Surrogate-model predictions

ML-r2SCAN+rVV10 run on Fm-3m GeTe(100) on P4/nmm LaOCl(001) finished: work per unit area to separate the interface into two free surfaces = 0.44 J m-2